Estimates, from a fitted model

Columns: ML-estimated lattice constant a [Angstrom]; ML-estimated coefficient of thermal expansion [×10⁻⁶ K⁻¹]
Sr2P (I4/mmm, No. 139): 4.539 19.4
BiNb3C2 (P6_3/mmc, No. 194): 3.308 8.2
Ni4ZrHfGe2 (P-6m2, No. 187): 5.554 11.2
Mn2CoO4 (Fd-3m): 8.12 9.1
Te5H8Cl4 (I-4, No. 82): 8.59 31.5
Sn0.9V0.1S2 (P-3m1): 3.683 11.6
MnTlSiCo (Fm-3m, No. 225): 6.38 13.1
Bi2LaBrS4 (P4/mmm, No. 123): 4.321 16.8
InZnLiF6 (P321, No. 150): 5.396 17.7
VCs3S8 (I-42m, No. 121): 9.70 29.7
Nb3.2Ni0.8Pd0.2SiSb2 (I4/mcm): 8.62 9.2
La0.1Ce0.9O1.975 (Fm-3m, No. 225): 5.746 11.2
Nd2TiSe5 (P4/n): 8.39 15.1
Ba4Rb3C3O9F5 (P6_3mc, No. 186): 6.45 22.8
Ni0.34Co0.06Fe0.4Cr0.2 (Fm-3m, No. 225): 3.467 12.9
Ca0.9Mg0.1Ni1.97As2 (I4/mmm): 4.095 17.5
Zn4Dy8Ca5O21 (I4/m, No. 87): 8.37 11.6
SnHI (P4/nmm, No. 129): 4.755 26.5
Mo3CuCl7 (Pn-3, No. 201): 10.84 20.9
Co2SiF (Fm-3m, No. 225): 5.304 12.9
GaOs7 (I4/mmm, No. 139): 4.714 6.4
RuNiF6 (R-3m, No. 166): 4.975 17.5
CaSi2Ru2 (I4/mmm, No. 139): 4.148 10.3
MnTa1.09Nb0.91O6 (P4_2/mnm, No. 136): 4.955 5.8